Machine-learning estimates, not calculations

We ran ML-HSE06 on Na at a site normally held by Hf immediately neighbouring a vacancy on the O sublattice in m-HfO2 and found that its binding energy (positive if they attract) (Na_Hf(-3) + v_O(0) → Na_Hf–v_O(-3)) is 0.26 eV. We ran ML-predicted HSE06 on the nearest-neighbour configuration of a single Cl atom replacing Si and the O_i defect in 4H-SiC (P63mc) and found that its fixed-charge binding energy for Cl_Si(-1) + O_i(0) → Cl_Si–O_i(-1) is 2.63 eV. We ran surrogate HSE06 on the Ga_In-V_In pair in bixbyite In2O3 and found that its energy gain upon Ga_In(0) + v_In(0) → Ga_In–v_In(0) is 0.35 eV. We ran ML-HSE06 on Nb occupying one Si site and Te on the Si sublattice side by side in silicon and found that its binding energy with the Fermi level at the valence band's top is -0.36 eV. When a Hf_Al substitution next to In in place of one Al atom in corundum (Al2O3) is calculated with ML-predicted HSE06, the binding energy of the complex formed via Hf_Al(-1) + In_Al(0) → Hf_Al–In_Al(-1) is 1.48 eV. When the Re_Zn-H_i complex in zincite (ZnO) is calculated with ML-HSE06 (remark: shallow levels aren't counted), the +1/0 thermodynamic level (from VBM) is 2.44 eV. When a vacancy of O next to interstitial Na in α-quartz SiO2 is calculated with estimated HSE06, the binding energy (positive if they attract) (Fermi level at the conduction band's bottom) is 0.93 eV. When a complex of one Mn atom in an interstitial position and a single Na atom replacing Zr at nearest-neighbour separation in Hf0.5Zr0.5O2 in hafnia's polar orthorhombic form, with Hf and Zr in alternate (001) planes is calculated with ML-estimated HSE06 (remark: shallow levels aren't counted), the 0/-1 thermodynamic level (from VBM) is 2.84 eV. We ran surrogate r2SCAN on the Ta_B–V_B complex in charge state +1 in BAs (F-43m) (zinc-blende) and found that its long-range migration barrier is 3.99 eV. When Al on interstitial sites, q = +3 in zinc-blende ZnTe is calculated with ML-r2SCAN, the rate-limiting migration barrier is 1.11 eV. We ran ML-estimated HSE06 on the nearest-neighbour configuration of one Si atom in place of a host Sn atom and a single O vacancy in rutile SnO2 and found that its binding energy with the Fermi level at the conduction band's bottom is 0.13 eV. We ran ML-HSE06 on the La_B substitutional defect immediately neighbouring a vacancy left by a missing N atom in BN (F-43m) and found that its complex binding energy for total charge +3 is 3.59 eV. We ran ML-HSE06 on B in place of one W atom next to the W vacancy in 2H-WSe2 (P63/mmc) (remark: shallow levels aren't counted) and found that its transition level above valence band (-1/-2) is 0.74 eV. We ran estimated HSE06 on Zr on the Zn sublattice adjacent to the Na-on-Ga substitution in crystalline InGaZnO4, with Ga and Zn ordered in rows (remark: shallow levels aren't counted) and found that its transition level above valence band (+1/0) is 0.49 eV. When the Ga_C-O_C complex in diamond is calculated with estimated HSE06 (remark: shallow levels aren't counted), the +1/0 thermodynamic level below the CBM is 4.08 eV. When an extra, interstitial beryllium atom beside tin at a titanium site in rutile TiO2 (P42/mnm) is calculated with ML-estimated HSE06 (remark: shallow levels aren't counted), the +2/+1 charge-state transition energy above the VBM is 3.08 eV. We ran ML-predicted HSE06 on Be_i, q = 0 in zinc-blende ZnS and found that its rate-limiting migration barrier is 0.94 eV. We ran surrogate HSE06 on a nearest-neighbor pair of a Be interstitial and an Y atom occupying a Ga site in wurtzite GaN and found that its Fermi-level-dependent binding energy at the conduction band's bottom is 0.37 eV. We ran ML-predicted HSE06 on Ag atom at an interstitial site carrying total charge +1 in ZrO2 (P42/nmc) (tetragonal) and found that its migration barrier is 1.62 eV. We ran ML-HSE06 on a complex of substitutional Ga on the Cu sublattice and a missing Cu atom in Cu2O (Pn-3m) (remark: shallow levels aren't counted) and found that its ε(+1/0) referenced to the valence band edge is 1.51 eV. We ran ML-HSE06 on H(i) in the -1 charge state in InP (zinc-blende) and found that its migration barrier is 1.12 eV. When interstitial W atoms in charge state +6 in zinc-blende GaP is calculated with surrogate HSE06, the migration enthalpy is 2.64 eV. We ran ML-r2SCAN on interstitially diffusing Pd [0] in hexagonal La2O3 and found that its kinetic barrier to long-range diffusion is 0.62 eV. We ran estimated r2SCAN on the +2 state of the Sn interstitial in fluorite CaF2 and found that its activation energy for migration is 1.72 eV. We ran surrogate HSE06 on a P atom occupying an Al site paired with Ta at an Al site in wurtzite AlN (remark: shallow levels aren't counted) and found that its (0/-1) level measured from the valence band maximum is 4.61 eV. When a complex of B occupying one Si site and a single Re atom replacing Hf at nearest-neighbour separation in hafnon, HfSiO4 is calculated with ML-estimated HSE06 (remark: shallow levels aren't counted), the +1/0 thermodynamic level below the CBM is 4.24 eV. When the C interstitial carrying total charge 0 in Si3N4 (β-phase) is calculated with ML-predicted r2SCAN, the migration enthalpy is 1.11 eV. We ran ML-HSE06 on substitutional P on the Ge sublattice paired with Pt substituting for Ge in diamond-cubic Ge (Fd-3m) and found that its equilibrium binding energy at the valence band's top is 0.35 eV. We ran ML-HSE06 on Ca on Ga's site next to Mo on Ga's site in β-Ga2O3 (remark: shallow levels aren't counted) and found that its 0/-1 ionization level above the VBM is 3.61 eV. When a complex of an interstitial vanadium atom and an interstitial vanadium atom in cubic yttrium oxide is calculated with estimated HSE06 hybrid DFT, the pairing energy (energy cost of separating the pair) for Fermi energy at the conduction band edge is 0.79 eV. We ran ML-estimated HSE06 on the C_Sn-Mn_i complex in tetragonal SnO and found that its charge-neutral pair binding energy is 1.3 eV. When the Br_O substitutional defect immediately neighbouring Al at a site normally held by Sc in cubic Sc2O3 (Ia-3) is calculated with ML-HSE06, the fixed-charge binding energy (q = +1) is 0.98 eV.